Output of a DFT surrogate for materials that may not exist (not simulated directly)

When the titanium(10-11)/1L-BiOCl contact is calculated with ML-r2SCAN+rVV10 with HSE06 band edges (remark: this method failed a lab check), the n-type Schottky barrier height is 0.5 eV.
When beryllium silicon nitride (010) [Pna21]/CoSn(0001) [P6/mmm] is calculated with ML-r2SCAN+rVV10 (remark: this method failed a lab check), the separation work is 2.6 J/m^2.
When amorphous Co59Ta19Si22 is calculated with ML-r²SCAN (remark: a learned potential made the glass), the per-atom formation energy is -0.2 eV/atom.
When NbVCoO6 (P1, triclinic) is calculated with ML-r2SCAN+U, the hole effective mass is 7 m_e.
When Zn8Ni2In (C2/m, monoclinic) is calculated with ML-r²SCAN, the unscreened plasma frequency is 6.1 eV.
When the (130) surface of CrPt5 (Cmmm, orthorhombic) is calculated with ML-r²SCAN, the workfunction is 5.2 eV.
When Cmc21 Rb2S3(100) on I-42d SiO2(101), fit 3 is calculated with ML-r2SCAN+rVV10 with HSE06 band edges, the E_v(Rb2S3) - E_v(SiO2) is 4.4 eV.
When the (103) surface of Pd5GeAs (P4/mmm, tetragonal) is calculated with ML-r²SCAN, the workfunction is 4.7 eV.
When InGa15As16 (P3m1, trigonal) is calculated with ML-r²SCAN, the electronic part of the relative permittivity at the r²SCAN level is 12.
We ran ML-r²SCAN on ScZrInGa (P-4m2, tetragonal) and found that its unscreened plasma frequency is 4.1 eV.
We ran ML-HSE on Th4As3Se (C2/m, monoclinic) and found that its predicted E_g is 0.0 eV.
When Lu2Ni2In (Cmmm) is calculated with ML-r²SCAN, the predicted E_g is 0.0 eV.
When the (0001) surface of RbNaHgF6 (P312) is calculated with ML-r²SCAN, the ionization potential (IP) is 7.4 eV.
When Na3Ge5TaTe14 (P21, monoclinic) is calculated with ML-HSE, the predicted E_g is 1.1 eV.
We ran ML-r²SCAN on Pd at infinite dilution in A15 W and found that its solution energy E_sol (elemental solute reference) is 0.7 eV.
When TlAgMg2As2Se6 (I222, orthorhombic) (temperature: 300) is calculated with ML-r²SCAN, the r2SCAN-BTE orientationally averaged lattice thermal conductivity at 300 K in the isotopically pure limit is 0.3 W/m·K.